# Learned estimates of DFT results for known or invented materials (not first-principles results)

Calculations on rhombohedral AgCu₆O₄ (space group #166) with ML-r²SCAN yield an interband ε2 (0.75 eV) of 4.93.

With ML-r²SCAN, we obtain for tetragonal SrMnAgP (space group #129) a reflectance (650 nm) of 40.4 %.

Calculations on monoclinic BaCaPt (space group #12) with ML-r²SCAN+rVV10 yield a resistivity times mean free path along worst axis of 49.7 ×10⁻¹⁶ Ω m².

With ML-r²SCAN + SOC, we obtain for rhombohedral Pb₄SeS₃ (space group #166) a valence spin splitting of 0.00 meV.